iron rhodium silicide (Fe64RhSi63) (space group #221); ML-PBEsol + SOC; room-temperature resistivity: 26.3 μΩ cm
Li4V3NbO12 (space group R3); ML-DFT-r2SCAN; ε(0): 23.8